Rough figures, taken from calculations and perturbed at random.

The metastable (-2/-3) thermodynamic transition level above the valence band edge for a F(O)-Vac(O) pair in HfZrO4 (#7, ordered mixed crystal), according to approximate r²SCAN, is 4.84 eV.
Q: What is the approximate r²SCAN metastable (-1/-2) thermodynamic transition level above the valence band edge for a C(Si)-C(Si) pair in beta-Si3N4? A: about 2.7 eV.
In approximate r²SCAN, the metastable (+1/0) thermodynamic transition level above the valence band edge associated with a Si(Al)-Te(As) pair in AlAs is 1.25 eV.
Based on approximate HSE, the metastable (+1/0) thermodynamic transition level above the valence band edge for F on O's site next to interstitial H in ZrSiO4 (I41/amd) is estimated at 2.68 eV.
For a Re(W)-H(i) pair in tungstenite (WS2) (#194), the approximate r²SCAN metastable (+1/0) thermodynamic transition level above the valence band edge is about 0.3 eV.
Result for a F(O)-Ga(Al) pair in corundum (Al2O3), approximate HSE level, metastable (0/-1) thermodynamic transition level above the valence band edge: about 6.3 eV.
For the metastable (0/-1) thermodynamic transition level above the valence band edge of the point defect F(O) in wurtzite BeO (#186), approximate PBE0 yields 7.90 eV.
The approximate r²SCAN prediction for the metastable (+3/+2) thermodynamic transition level above the valence band edge of C on O's site next to interstitial H in HfO2 (Pca21) is about 2.0 eV.
Note that the approximate HSE metastable (+3/+2) thermodynamic transition level above the valence band edge for a Sn(Zn)-H(i) pair in ZnO (remark: Sn_Zn–H_i(+3) is lower with its parts further apart) is 1.56 eV.
Note on S on O's site next to Si on Hf's site in monoclinic HfO2 (P21/c) (remark: S_O–Si_Hf(+4) has rearranged away from the named sites; a level of S_O–Si_Hf may be missing): metastable (+4/+3) thermodynamic transition level above the valence band edge with approximate HSE is about 3.4 eV.
Method: approximate r²SCAN; property: metastable (-1/-2) thermodynamic transition level above the valence band edge; structure: a Zr(Hf)-O(i) pair in baddeleyite-type HfO2; value: 1.31 eV.
Based on approximate r²SCAN, the metastable (-1/-2) thermodynamic transition level above the valence band edge for the point defect Vac(Ti) in antiferrodistortive SrTiO3 (remark: sensitive to the host's soft mode; the perfect host can distort, which the reference lacks; v_Ti can rearrange into a lower defect) is estimated at about 0.53 eV.
The approximate HSE metastable (+2/+1) thermodynamic transition level above the valence band edge for a Cl(O)-Vac(O) pair in ZnO is about 1.17 eV.
According to approximate HSE, the metastable (-1/-2) thermodynamic transition level above the valence band edge for a La(Zr)-Sc(Zr) pair in monoclinic ZrO2 (#14) equals about 1.64 eV.
The metastable (+5/+4) thermodynamic transition level above the valence band edge for a C(O)-Cl(O) pair in beta-Ga2O3 (remark: C_O–Cl_O(+5) may not be converged; the host may rearrange around C_O–Cl_O(+5)), according to approximate r²SCAN, is about 1.24 eV.
